Estimated by a model fitted to DFT

formula, space group, system, functional, migration barrier [eV]
CdTe, -, "diffusion of the Ti_Cd-V_Cd complex, q = 0", ML-predicted HSE06, 1.4
GaSb, F-43m, "Ta migration by the vacancy mechanism, zinc-blende, on Ga's site, paired with a vacancy of Ga, charge +2", ML-predicted r2SCAN, 1.82
SiC, P63mc, "interstitial Mg diffusion, 4H, q = +2", ML-estimated HSE06, 2.47
ZnO, P63mc, "Nb migration by the vacancy mechanism, wurtzite, on Zn's site, paired with a vacancy of Zn, charge 0", surrogate HSE06, 1.55
Si, -, "diffusion of the Na_Si-V_Si complex, q = -1", surrogate r2SCAN, 2.27
InP, -, "interstitial Zr diffusion, q = 0", ML-r2SCAN, 1.35
Ga2O3, C2/m, "interstitial W diffusion, β-phase, q = +3", ML-HSE06, 1.59
ZnSe, F-43m, "Zr migration by the vacancy mechanism, zinc-blende, on Zn's site, paired with a vacancy of Zn, charge -2", ML-r2SCAN, 1.66
SnO2, P42/mnm, "Cd migration by the vacancy mechanism, rutile, on Sn's site, paired with a vacancy of Sn, charge -6", estimated r2SCAN, 2.1
Ge, Fd-3m, "Pd migration by the interstitial mechanism, diamond-cubic, charge +1", estimated HSE06, 0.15
HfO2, P21/c, "interstitial C diffusion, monoclinic, q = +2", ML-r2SCAN, 1.44
Si2N2O, Cmc21, "interstitial Se diffusion, orthorhombic, q = 0", surrogate r2SCAN, 0.7